Values estimated by a neural network for real and hypothetical materials (not first-principles results).

With ML-r2SCAN+rVV10 with HSE06 band edges, we obtain for monolayer InSe on Ru(11-20) (remark: this method failed a lab check) a Schottky barrier height for electrons of 1.0 eV.
With ML-r2SCAN, we obtain for Sc5MgRu4 in P4/mmm a formation enthalpy of -0.5 eV atom⁻¹.
With an ML model of a dielectric-dependent hybrid+SOC, we obtain for the β-Al1.25Ga0.75O3/β-Al0.75In0.25GaO3 interface on a (−201) β-Ga2O3 substrate (remark: this method failed a lab check) a valence-band offset (first layer minus the second layer) of -0.3 eV.
With ML-r2SCAN, we obtain for C14H8N2O4 in Pc a r2SCAN high-frequency relative permittivity of 3.3.